Surrogate-model predictions

[ML-r2SCAN+rVV10] YTaO₄(010) with a CoPt(101) overlayer (remark: this method failed a lab check: work of separation): work of interfacial separation = 0.74 J/m^2
[ML-r2SCAN+rVV10] Co₂MnSi(111) with a Nb₄AlC₃(0001) overlayer: work of interfacial separation = 4.84 J/m^2
[ML-r2SCAN+rVV10] 6H SiC(0001)A on P-3m1 MgO2H2(0001): work of interfacial separation = 0.49 J/m^2
[ML-r2SCAN+rVV10] tetragonal ZrO₂(001) with a Bi₁₂SiO₂₀(100) overlayer: work of interfacial separation = 1.42 J/m^2
[ML-r2SCAN+rVV10] P-6m2 WC(10-10) on P42/mnm CoF2(101) (remark: this method failed a lab check: work of separation): work of interfacial separation = 0.72 J/m^2
[ML-r2SCAN+rVV10] CaZn₂As₂(101̄1) with an YCuS₂(100) overlayer: work of interfacial separation = 0.55 J/m^2
[ML-r2SCAN+rVV10] Cu₂CdSiSe₄(010) with a Pd₃Te₂(110) overlayer (remark: this method failed a lab check: work of separation): work of interfacial separation = 0.73 J/m^2
[ML-r2SCAN+rVV10] Pm-3m RuAl(100) on P6/mmm MgB2(10-10): work of interfacial separation = 7.48 J/m^2